ML-r²SCAN predicts that amorphous Ta50Cu34Hf16 (remark: a learned potential made the glass) has a density of 14.05 g/cm³. ML-r²SCAN gives calcium cobalt iridium silicide (Ca2CoIr4Si3) (space group P-4m2, No. 115) a bulk modulus of 166 GPa. ML-r²SCAN predicts that calcium nitride (Ca3N4) (space group C2/m, No. 12) has a formation energy of -0.82 eV per atom. ML-r2SCAN with HSE06 band edges predicts that PdSb2 on ZnO(0001) (remark: this method failed a lab check) has an electron barrier of -0.29 eV.